# Surrogate-model predictions for possibly hypothetical materials (not simulated directly)

ML-DFT-HSE06 run on Sr3Hf3N2O6 (Amm2) finished: high-frequency dielectric constant = 4.45